Estimates for ideal, clean interfaces

compound	functional	remark	work of separation [J/m^2]
hexagonal Cd(101̄1) deposited on cubic BaS(100)	ML-predicted r²SCAN+rVV10	this method failed a lab check: work of separation	0.64
Ba(110) on Al-ended Ta2AlC(0001) (211 MAX structure)	ML-predicted r²SCAN+rVV10	this method has passed no lab check, and failed one on pairs that react	1.75
Fm-3m Al(110) on P21/m Bi2In4S9(100)	ML-predicted r²SCAN+rVV10	this method failed a lab check: work of separation	0.68
cubic MgAu(110) deposited on rhombohedral Fe₂O₃(101̄1)	ML-predicted r²SCAN+rVV10	this method failed a lab check: work of separation	2.23
hexagonal ThNi₂(101̄0) deposited on tetragonal AgGaS₂(110)	ML-predicted r²SCAN+rVV10	this method failed a lab check: work of separation	2.29
RuAl(110) deposited on O-terminated delafossite-structured PtCoO₂(0001)	ML-predicted r²SCAN+rVV10	this method has passed no lab check, and failed one on pairs that react	3.62
rhombohedral KPrO₂(0001) deposited on orthorhombic InSbS₃(001)	ML-predicted r²SCAN+rVV10	-	0.56
cubic PrCd(100) deposited on tetragonal Ni₃P(100)	ML-predicted r²SCAN+rVV10	-	3.42
tetragonal SrNb₄O₆(001) deposited on orthorhombic In₄Se₃(010)	ML-predicted r²SCAN+rVV10	this method failed a lab check: work of separation	0.6
tetragonal CuAl₂(101) deposited on cubic TbMg(100)	ML-predicted r²SCAN+rVV10	-	2.67
P42/nmc HfO2(100) on P63/mmc Na3As(0001)	ML-predicted r²SCAN+rVV10	-	0.77
hexagonal Mg(0001) deposited on cubic Au(110)	ML-predicted r²SCAN+rVV10	-	2.58